# Neural-network predictions for materials that may not exist (not calculations)

| Crystal | Space group | System | Method | Energy of oxygen adsorption with the revised Perdew–Burke–Ernzerhof (RPBE) functional [eV] |
|---|---|---|---|---|
| Ti3Mn3Ge5 | No. 12 | (2 0 -1) facet | ML-RPBE | -0.90 |